Estimates, from a fitted model

Columns: ML-estimated shear wave velocity [km s⁻¹]; ML-estimated hardness [GPa]; ML-estimated rigidity modulus [GPa]; ML-estimated Debye temperature [K]; ML-estimated thermal conductivity [W m⁻¹ K⁻¹]
Ba2CaSb2, 1.89, 1.92, 16, 175, 1.14
CoSbNi, 2.47, 4.16, 55, 322, 22.8
RbNa2I3O9, 1.92, 2.11, 16, 243, 0.91
AgBr0.5F0.5, 1.18, 0.319, 10, 152, 0.70
Cu5.11K8Sb28Zn12.89, 1.90, 2.37, 19, 199, 3.39
Rh3C, 2.90, 5.7, 90, 381, 22.1
Rb3B6.58La0.42O12 (No. 2), 2.56, 5.0, 20, 334, 2.10
Nb3.58Ge0.42, 2.70, 6.5, 65, 306, 10.7
SrH2O2, 2.54, 2.54, 20, 337, 8.1
HfFeNi, 2.49, 9.0, 70, 314, 11.5
Cs2GdSiHgS5, 1.68, 1.75, 13, 171, 0.53
AlC2, 5.3, 9.6, 75, 651, 49.3
As4Ca3Zn2, 2.88, 3.81, 36, 303, 1.92
Al2Cu3Se3O12, 2.83, 5.6, 36, 392, 2.69
CsMgAs, 1.95, 2.26, 16, 213, 2.30
TmPd0.99Co0.01As, 2.23, 4.69, 48, 252, 2.03
Bi2Co12As7, 2.58, 6.7, 62, 314, 3.14